Q: What does ML-r2SCAN give for Cu₂Pd₇Zn₁₁ (space group P4/mmm)?
A: The estimated Eg is 0.00 eV.

Task: estimate the ML-r²SCAN+U result for the Li₈Mn₃O₁₅Si₄(110) surface (space group Cmc2₁).
Answer: VBM depth below vacuum 4.29 eV

Task: estimate the ML-r2SCAN result for the interchange of one Ir atom and one Ag atom in Ag₅Ir₂ (space group C2/c) (charge: 0).
Answer: site-exchange energy for two neighboring atoms 0.39 eV

Q: What does ML-r²SCAN with HSE06 band edges give for a Na monovacancy (V_Na) in KNaTe (space group Pnma) (remark: further charges may be stable)?
A: The acceptor level (0/1-) above Ev is 0.70 eV.

Q: What does ML-r2SCAN give for the interchange of one Pt atom and one Mn atom in Al₂Mn₃Pt₁₅ (space group P6₃/mmc) (charge: 0)?
A: The site-exchange energy for two neighboring atoms is 0.45 eV.

Task: estimate the ML-r2SCAN result for TmBO₃ (thulium borate) (space group P1̄).
Answer: me* 1.76 m0

Q: What does ML-r²SCAN+rVV10 with HSE06 band edges give for a S monovacancy (V_S) in AgInSSe (space group I2₁2₁2₁) (at the allowed chemical potentials that minimize its formation energy) (remark: further charges may be stable)?
A: The formation energy (EF = Eg/2) is 1.54 eV.

Task: estimate the ML-HSE06+SOC result for the InGaAs (In fraction 0.0625)/InGaP (In fraction 0.875) heterojunction, strained to InP (001) (remark: this method failed a lab check).
Answer: valence-band edge of In₀.₀₆₂₅Ga₀.₉₃₇₅As above that of In₀.₈₇₅Ga₀.₁₂₅P 0.55 eV

Q: What does ML-r2SCAN give for HfIn₃Rh₄Ti (space group Cmm2)?
A: The shear modulus of elasticity is 58 GPa.

Task: estimate the ML-r2SCAN result for amorphous Zr31B26Si27Co16 (remark: a learned potential made the glass; the modulus is about 15% above a fully relaxed glass's).
Answer: E-modulus 178 GPa

Q: What does ML-GW (G0W0 from r²SCAN) give for At₂Cl₄Ge (space group Pbam)?
A: The estimated Eg is 2.65 eV.

Q: What does an ML model of a dielectric-dependent hybrid+SOC give for the β-Al₁.₂₅In₀.₅Ga₀.₂₅O₃/β-Al₀.₇₅In₀.₂₅GaO₃ heterojunction, strained to β-Ga₂O₃ (010) (remark: this method failed a lab check)?
A: The valence-band edge of β-Al₁.₂₅In₀.₅Ga₀.₂₅O₃ above that of β-Al₀.₇₅In₀.₂₅GaO₃ is -0.16 eV.

Task: estimate the ML-r2SCAN result for Sr24Hf3SiO32 (space group Pm-3m).
Answer: estimated Eg 3.26 eV

Q: What does ML-r2SCAN give for Nb₅Sn₂V (space group P4̄m2)?
A: The intrinsic resistivity at 300 K is 167 uOhm cm.

Q: What does ML-r²SCAN+rVV10 give for a-Hf₃₁.₃Sr₃.₁O₆₅.₆ (remark: a learned potential made the glass)?
A: The E-modulus is 138 GPa.

Task: estimate the ML-r2SCAN result for UMoP4 (space group Cmmm).
Answer: shear modulus of elasticity 87 GPa

Q: What does ML-r2SCAN give for the interchange of one Se atom and one Sc atom in SSc₄Se₂Zn (space group P2/m) (charge: 0)?
A: The site-exchange energy for two neighboring atoms is 6.18 eV.

Q: What does an ML model of a learned potential give for amorphous As22Si18S35Se25?
A: The density is 2.81 g/cm3.

Task: estimate the ML-r²SCAN+rVV10 result for the 1L-α-In₂Se₃ (tetrahedral In down)/CoSi₂ (111) interface.
Answer: unrelaxed separation energy per unit area 0.31 J/m^2

Q: What does an ML model of the study of a defect (r²SCAN, against HSE06's band edges) give for K-site Ba (Ba_K) in KS (dipotassium disulfide) (space group Pnnm) (remark: further charges may be stable)?
A: The defect formation enthalpy at mid-gap EF under the growth conditions most favourable to the defect is 0.52 eV.

Q: What does ML-r²SCAN+rVV10 give for WN (101̄0) (P6̄m2) deposited on HoN (100) (Fm3̄m) (remark: this method failed a lab check)?
A: The work per unit area to separate the interface into two free surfaces is 1.27 J/m^2.

Task: estimate the ML-r²SCAN+U result for O₉Sn₂Sr₃Ti (space group P3̄m1).
Answer: E_f -2.87 eV per atom

Q: What does ML-r2SCAN give for As₈Co₅Mg₂Mn₄N₂Sc₃ (space group Cmcm)?
A: The bulk modulus B is 103 GPa.

Q: What does ML-r2SCAN give for I₃LuO₉ (space group P2₁/c)?
A: The E_f is -1.04 eV per atom.